Machine-learning estimates, not calculations

According to ML-predicted r2SCAN+rVV10, a film of TiN (100) [Fm-3m] on Y2BiO2 (103) [I4/mmm] has an ideal work of separation of 1.11 J m⁻².
At the ML-predicted r2SCAN+rVV10 level, a film of NbSi2 (0001) [P6222] on HfIr3 (111) [Pm-3m] shows an ideal work of separation of 5.31 J m⁻².
According to ML-predicted r2SCAN+rVV10, a film of Ir (100) [Fm-3m] on NbFeSb (100) [F-43m] (remark: this method failed a lab check: work of separation) has an ideal work of separation of 4.85 J m⁻².
According to ML-predicted r2SCAN+rVV10, a film of Hf3Ge2 (110) [P4/mbm] on CdS (110) [F-43m] (remark: this method failed a lab check: work of separation) has an ideal work of separation of 2.2 J m⁻².
According to ML-predicted r2SCAN+rVV10, a film of Pr2O2Te (101) [I4/mmm] on Ge (100) [Fd-3m] has an ideal work of separation of 0.64 J m⁻².
According to ML-predicted r2SCAN+rVV10, a film of LaNi2 (100) [Fd-3m] on Tm (10-10) [P63/mmc] has an ideal work of separation of 2.79 J m⁻².
At the ML-predicted r2SCAN+rVV10 level, Zn(0001) on GeO2(101) (rutile structure) (remark: this method failed a lab check: a work of adhesion's change between two substrates) shows an ideal work of separation of 1.03 J m⁻².
At the ML-predicted r2SCAN+rVV10 level, Im-3 IrP3(100) on R-3m CuAlO2(01-12) shows an ideal work of separation of 0.62 J m⁻².